Predictions of a model fitted to DFT (not first-principles results)

[ML-r2SCAN] ScTiZnIr [P4/mnc]: ωp = 2.77 eV
[ML-r2SCAN] amorphous SiO2/HfO2 with an oxide layer of 50% Mg and 50% Y (remark: a learned potential made the glass; this method failed a lab check; the HfO2 is largely crystalline): threshold voltage shift = -0.371 V